ML-r2SCAN predicts that tetragonal AlAu2InTe4 in I-4 has an effective mass of holes of 0.4 m₀. ML-r2SCAN predicts that the cubic Re2SiTa(331) surface in Fm-3m has a surface energy per unit area of 2.7 J/m^2. ML-r2SCAN predicts that the orthorhombic BNi3PtSi(111) surface in Cmc21 has an E_ads(F) from r2SCAN of -1.1 eV. ML-r²SCAN0 gives cubic BaF48Sn8Sr7 in Fm-3m a heat of formation of -3.4 eV per atom. ML-r2SCAN predicts that orthorhombic CBrF3 (bromotrifluoromethane) in Cmce has a clamped-ion permittivity ε∞ computed with the r2SCAN functional of 2.2. ML-r2SCAN gives glassy Zr0.74Ga0.26O1.87 (remark: a learned potential made the glass) an ε(0) of 21. ML-r²SCAN+rVV10 with HSE06 band edges gives YF3(001) with a Pt(001) overlayer a Schottky barrier Φn of 5.4 eV. ML-r²SCAN with hybrid band edges gives amorphous Bi0.7P0.3O1.1N0.47 on GaN (remark: a learned potential made the glass; this method failed a lab check) an electron injection barrier of 0.6 eV. ML-r²SCAN+rVV10 gives the triclinic Ba4P4V(111) surface in P-1 a surface energy per unit area of 0.6 J/m^2. ML-r2SCAN gives MgNb4O11 in P6322 an ε(0) of 99. ML-r²SCAN+rVV10 gives a neutral vacant tellurium site (Va_Te) in monoclinic HgS2Te in C2/m (Te-rich) a defect formation energy of 0.9 eV. ML-HSE06 predicts that amorphous Ge42Al31La27 oxynitride with 20% N (remark: a learned potential made the glass) has a predicted bandgap energy with band tails included of 4.1 eV. ML-r2SCAN predicts that Cu as a dilute alloying solute in Ni (nickel) has a ΔH_sol (elemental solute reference) of 0.2 eV. ML-HSE06 predicts that the monoclinic Mg2NiO3(20-1) surface in C2/m (from the bulk band edges) has an E_vac − E_VBM of 5.8 eV. ML-r2SCAN predicts that monoclinic GaKO12P4 in C2/m (remark: without LO-TO splitting) has an ω_max(Γ) of 1345 cm-1. ML-PBE0 predicts that rhombohedral Cd15Mg8O32Sb in R-3m has a predicted electronic band gap of 0.2 eV. ML-HSE06 predicts that orthorhombic As4Bi8Ca5La in Fmmm has a predicted electronic band gap of 0.0 eV. ML-r²SCAN+rVV10 gives glassy Ba0.72Al0.28O1.14 (remark: a learned potential made the glass) a Young's modulus of 48 GPa. ML-r²SCAN+rVV10 with HSE06 band edges gives a P42/mnm IrO2(100)/Pbcm TlF(100) stack (remark: this method failed a lab check) a Schottky barrier Φn of 2.1 eV. ML-r2SCAN gives rhombohedral B4Be7Co4Se3Ta6 in R-3m a heat of formation of -0.5 eV per atom. ML-r²SCAN0 gives orthorhombic ErF6NaPb in Cccm an ε(0) of 12. ML-r2SCAN predicts that glassy Si0.49Ta0.4Mg0.11O2.09 (remark: a learned potential made the glass) has a predicted bandgap energy with band tails included of 3.8 eV. ML-r²SCAN+U and HSE06 predicts that trigonal Cl14Co7O12Si6 in P3 has an ε(0) of 5.3. ML-r2SCAN gives the crystalline TiVN2–amorphous ZrO2 interface, with 4.5 O/nm² at the interface (remark: a learned potential made the glass) an unrelaxed W_sep of 4.3 J/m^2. ML-r²SCAN+rVV10 with HSE06 band edges gives the Cmcm La3TaO7(100)/Fd-3m Ge(100) heterojunction a VBM of the film relative to the substrate of -3.3 eV. ML-r2SCAN predicts that Pt on CdS(10-10) has a specific interfacial energy of 0.9 J/m^2. an ML model of a dielectric-dependent hybrid + spin-orbit coupling predicts that the junction between LaScO3 and Sr0.5Pb0.5Hf0.5Ti0.5O3, strained to BiGa0.75Sc0.25O3 (001) (remark: this method failed a lab check) has a CBM of the second layer relative to the first layer of -2.0 eV. ML-r2SCAN gives monoclinic AlGa3Rh2Sc2 in Cm a heat of formation of -0.8 eV per atom. ML-r2SCAN predicts that Na3Mg2NpS6 in C2/m has a predicted electronic band gap of 0.8 eV. ML-r²SCAN+rVV10 with HSE06 band edges gives an Ir(100) contact to single-layer HfSe2 (remark: this method failed a lab check) a Schottky barrier Φn of 0.5 eV. ML-r²SCAN+D3 gives glassy Ga15Sb27Te58 (remark: a learned potential made the glass) a formation energy of -0.1 eV per atom. ML-HSE06 + spin-orbit coupling gives the junction between GaAs and In0.5625Ga0.4375As0.5625Sb0.4375, strained to GaSb (001) (remark: this method failed a lab check) a VBM of the first layer relative to the second layer of 0.0 eV.